1. melt-quenched amorphous Sb0.65Se0.35: ML-r2SCAN+rVV10 (remark: a learned potential made the glass) mass density ρ_m 5.74 g/cm^3
2. amorphous N43Ge41Li16 oxide: ML-r2SCAN+rVV10 (remark: a learned potential made the glass) mass density ρ_m 3.59 g/cm^3
3. melt-quenched amorphous Ge0.34Ga0.34Te0.32: ML-r2SCAN+rVV10 (remark: a learned potential made the glass) mass density ρ_m 5.39 g/cm^3
4. melt-quenched amorphous In0.5Hf0.5Ox: ML-r2SCAN+rVV10 (remark: a learned potential made the glass) mass density ρ_m 8.21 g/cm^3
5. melt-quenched amorphous Hf0.41Sc0.3Zr0.29Ox: ML-r2SCAN+rVV10 (remark: a learned potential made the glass) mass density ρ_m 6.80 g/cm^3
6. melt-quenched amorphous Se0.8Ge0.11Sb0.06Te0.03: ML-r2SCAN+rVV10 (remark: a learned potential made the glass) mass density ρ_m 4.42 g/cm^3
7. amorphous Zn83Sn17 oxide: ML-r2SCAN+rVV10 (remark: a learned potential made the glass) mass density ρ_m 5.86 g/cm^3
8. melt-quenched amorphous P0.37S0.25Se0.23Si0.15: ML-r2SCAN+rVV10 (remark: a learned potential made the glass) mass density ρ_m 2.77 g/cm^3